Estimated by a model fitted to DFT

We ran ML-r²SCAN+rVV10 on an orthorhombic Mo<sub>2</sub>C (101)/orthorhombic Sr<sub>3</sub>P<sub>4</sub> (010) stack (remark: this method failed a lab check: work of separation) and found that its work per unit area to separate the interface into two free surfaces is 2.42 J/m².
We ran ML-r²SCAN+rVV10 on an orthorhombic Nb<sub>2</sub>C (100)/orthorhombic Ag<sub>3</sub>AsS<sub>4</sub> (010) stack (remark: this method failed a lab check: work of separation) and found that its work per unit area to separate the interface into two free surfaces is 3.01 J/m².
When P-62m Pt2Ge(10-10) on I41/amd ThCl4(101) is calculated with ML-r²SCAN+rVV10 (remark: this method failed a lab check: work of separation), the work per unit area to separate the interface into two free surfaces is 0.46 J/m².
We ran ML-r²SCAN+rVV10 on a hexagonal Ta<sub>5</sub>N<sub>6</sub> (10-10)/cubic Cu (100) stack and found that its work per unit area to separate the interface into two free surfaces is 3.62 J/m².
When an orthorhombic PtGeSe (010)/orthorhombic As<sub>2</sub>O<sub>5</sub> (100) stack is calculated with ML-r²SCAN+rVV10, the work per unit area to separate the interface into two free surfaces is 0.89 J/m².
We ran ML-r²SCAN+rVV10 on an orthorhombic ZrSi<sub>2</sub> (010)/cubic Al (110) stack and found that its work per unit area to separate the interface into two free surfaces is 2.31 J/m².
When a cubic HfC (100)/tetragonal Pd<sub>4</sub>S (001) stack is calculated with ML-r²SCAN+rVV10, the work per unit area to separate the interface into two free surfaces is 3.1 J/m².
We ran ML-r²SCAN+rVV10 on a cubic Ti<sub>3</sub>InN (100)/cubic RbAu (100) stack (remark: this method failed a lab check: work of separation) and found that its work per unit area to separate the interface into two free surfaces is 1.41 J/m².
When an orthorhombic V<sub>2</sub>MoO<sub>8</sub> (010)/monoclinic ZrS<sub>3</sub> (001) stack is calculated with ML-r²SCAN+rVV10, the work per unit area to separate the interface into two free surfaces is 0.24 J/m².
When Pnma PtGe(001) on Im-3m Ra(100) is calculated with ML-r²SCAN+rVV10, the work per unit area to separate the interface into two free surfaces is 1.82 J/m².
When a hexagonal SrAg<sub>5</sub> (0001)/hexagonal TaS<sub>2</sub> (0001) stack is calculated with ML-r²SCAN+rVV10, the work per unit area to separate the interface into two free surfaces is 1.83 J/m².
We ran ML-r²SCAN+rVV10 on a hexagonal Hf<sub>5</sub>Si<sub>3</sub> (0001)/tetragonal VNi<sub>3</sub> (101) stack and found that its work per unit area to separate the interface into two free surfaces is 4.84 J/m².
We ran ML-r²SCAN+rVV10 on a cubic Na (110)/cubic Lu<sub>2</sub>O<sub>3</sub> (110) stack (remark: this method failed a lab check: work of separation) and found that its work per unit area to separate the interface into two free surfaces is 0.7 J/m².
We ran ML-r²SCAN+rVV10 on a cubic CdS (111)A/cubic PbTe (111) stack and found that its work per unit area to separate the interface into two free surfaces is 0.51 J/m².
When an orthorhombic CaAg (001)/SiO<sub>2</sub> (100) [P4<sub>1</sub>2<sub>1</sub>2] stack is calculated with ML-r²SCAN+rVV10 (remark: this method failed a lab check: work of separation), the work per unit area to separate the interface into two free surfaces is 2.63 J/m².
We ran ML-r²SCAN+rVV10 on the Na<sub>2</sub>O (111) (antifluorite structure)–Pd (001) interface (remark: this method failed a lab check: a work of adhesion's change between two substrates) and found that its reversible work per unit area to separate the interface into two free surfaces is 0.75 J/m².
When a tetragonal SnF<sub>4</sub> (001)/cubic MgSe<sub>2</sub> (100) stack is calculated with ML-r²SCAN+rVV10, the work per unit area to separate the interface into two free surfaces is 0.26 J/m².
We ran ML-r²SCAN+rVV10 on Pnma NiGe(101) on Ibam Ba2ZnBi2(110) (remark: this method failed a lab check: work of separation) and found that its work per unit area to separate the interface into two free surfaces is 1.32 J/m².
We ran ML-r²SCAN+rVV10 on a hexagonal La (0001)/cubic PtIn<sub>2</sub> (110) stack and found that its work per unit area to separate the interface into two free surfaces is 2.48 J/m².
When a cubic PrCd (111)/cubic Cu<sub>3</sub>Au (111) stack is calculated with ML-r²SCAN+rVV10, the work per unit area to separate the interface into two free surfaces is 2.38 J/m².
We ran ML-r²SCAN+rVV10 on an orthorhombic ScSi (010)/cubic CdS (110) stack (remark: this method failed a lab check: work of separation) and found that its work per unit area to separate the interface into two free surfaces is 1.34 J/m².
When Fm-3m Co2FeAl(111) on Pm-3m TiRu(110) is calculated with ML-r²SCAN+rVV10, the work per unit area to separate the interface into two free surfaces is 4.33 J/m².
We ran ML-r²SCAN+rVV10 on a tetragonal AcOCl (001)/orthorhombic CaBr<sub>2</sub> (010) stack and found that its work per unit area to separate the interface into two free surfaces is 0.5 J/m².
We ran ML-r²SCAN+rVV10 on a trigonal TiSe<sub>2</sub> (0001)/hexagonal LaSeF (0001) stack (remark: this method failed a lab check: work of separation) and found that its work per unit area to separate the interface into two free surfaces is 0.29 J/m².